At the ML-r²SCAN+U level, Li₃Ag₃PoO₆ in R3̄m shows a shear modulus of 25 GPa.